Surrogate-model predictions

{"compound": "tetragonal rutile SnO2", "system": "nearest-neighbor pair of a Sn vacancy and As in place of one O atom", "method": "surrogate HSE06", "reaction energy gain for As_O(0) + v_Sn(-1) → As_O–v_Sn(-1) [eV]": 5.41}
{"compound": "anatase TiO2", "system": "Lu_Ti-S_O complex", "method": "ML-estimated HSE06", "binding energy (positive if they attract) (Lu_Ti(-1) + S_O(+4) → Lu_Ti–S_O(+3)) [eV]": 0.45}
{"compound": "monoclinic HfO2", "space_group": "P21/c", "system": "I at a site normally held by O immediately neighbouring the Sr_Hf substitutional defect", "method": "surrogate HSE06", "binding energy with the Fermi level at mid-gap [eV]": 1.22}
{"compound": "Si-I", "system": "P in place of one Si atom paired with a Ni atom at an interstitial site", "method": "ML-estimated HSE06", "binding energy (positive if they attract) (P_Si(+1) + Ni_i(0) → P_Si–Ni_i(+1)) [eV]": -0.08}
{"compound": "theta-Al2O3", "system": "lanthanum replacing an aluminum atom next to an antimony atom occupying an aluminum site", "method": "ML-predicted HSE06", "energy released by the reaction La_Al(0) + Sb_Al(0) → La_Al–Sb_Al(0) [eV]": 0.25}
{"compound": "bixbyite In2O3", "system": "1NN complex of a single Na interstitial with an extra N atom between lattice sites", "method": "ML-HSE06", "binding energy evaluated at the host's own trapped hole's level [eV]": -1.57}
{"compound": "orthorhombic Si2N2O", "system": "Cl on N's site next to interstitial C", "method": "ML-predicted HSE06", "neutral complex dissociation energy [eV]": 3.17}
{"compound": "wurtzite AlN", "system": "nearest-neighbor pair of a missing nitrogen atom and antimony on the aluminum site", "method": "ML-estimated HSE06", "pair binding energy for a Fermi level at the conduction band's bottom [eV]": 3.57}
{"compound": "α-quartz SiO2", "space_group": "P3221", "system": "F_i defect next to a single Re atom replacing Si", "method": "ML-estimated HSE06", "energy gain upon Re_Si(-1) + F_i(-1) → Re_Si–F_i(-2) [eV]": -0.24}
{"compound": "zinc-blende SiC", "system": "P-on-Si substitution and substitutional Sb on the C site side by side", "method": "ML-estimated HSE06", "pair binding energy for a Fermi level at the valence band's top [eV]": -0.36}
{"compound": "bulk hexagonal BN", "system": "substitutional Zr on the B site directly beside substitutional N on the B site", "method": "estimated HSE06", "binding energy when E_F lies at mid-gap [eV]": 1.23}
{"compound": "β-Ga2O3", "system": "La on Ga's site next to Li on Ga's site", "method": "ML-predicted HSE06", "binding energy (positive if they attract) (La_Ga(0) + Li_Ga(0) → La_Ga–Li_Ga(0)) [eV]": 1.09}